- La3Ti2Cu4 in I222: ML-r²SCAN reflectivity at 650 nm 62.7 %
- Hf3Mg4O10 in Cmce: ML-r²SCAN mdh* 5.2 m_e